Estimates for ideal, clean interfaces

[ML-estimated r²SCAN+rVV10] Ti3Ge(110) (I-4) on PdCu3(100) (Pm-3m): work of separation = 3.3 J m⁻²